# Predictions of a model fitted to DFT for real and hypothetical materials (not calculations)

| Formula | Space group | Theory | Remark | Highest optical phonon frequency at Γ [cm⁻¹] |
|---|---|---|---|---|
| CoZn₃Ge₂P₁₁ | P1 | ML-r²SCAN | without LO-TO splitting | 470 |
| Rb2KP | F-43m | ML-r²SCAN | without LO-TO splitting | 153 |